Pb (111) on top of VB (111) (CrB structure) by ML-r2SCAN+rVV10 (remark: this method failed a lab check) → work of separation 1.79 J/m²